Machine-learning estimates, not calculations

crystal  space group  system  method  remark  result
monoclinic ZrO2  P21/c  C on Zr's site next to interstitial H  ML-predicted DFT-HSE06  shallow levels aren't counted  (−/3−) thermodynamic transition level above the valence band edge 4.56 eV
monoclinic gallium(III) oxide  -  (P_O + B_Ga) complex  ML-DFT-HSE06  shallow levels aren't counted  (3+/+) thermodynamic transition level above the valence band edge 2.15 eV
wurtzite gallium nitride  P6_3mc, #186  (O_i + C_Ga) complex  estimated DFT-HSE06  shallow levels aren't counted  (+/−) thermodynamic transition level above the valence band edge 2.1 eV
polar orthorhombic hafnia  Pca2_1, #29  (N_i + Si_Hf) complex  ML-estimated DFT-HSE06  shallow levels aren't counted  (3+/2+) thermodynamic transition level above the valence band edge 1.83 eV
3C-silicon carbide  -  (S_C + N_C) complex  ML-estimated DFT-HSE06  shallow levels aren't counted  (2+/+) thermodynamic transition level above the valence band edge 1.86 eV
rutile tin dioxide  P4_2/mnm, #136  (Sr_Sn + Ca_Sn) complex  ML-predicted DFT-HSE06  shallow levels aren't counted  (0/−) thermodynamic transition level above the valence band edge 1.35 eV
α-Al2O3  R-3c  Be on Al's site next to Fe on Al's site  estimated DFT-HSE06  shallow levels aren't counted  (2−/3−) thermodynamic transition level above the valence band edge 7.97 eV
wurtzite AlN  P63mc  Nb on Al's site next to interstitial N  ML-predicted DFT-HSE06  shallow levels aren't counted  (2−/3−) thermodynamic transition level above the valence band edge 5.32 eV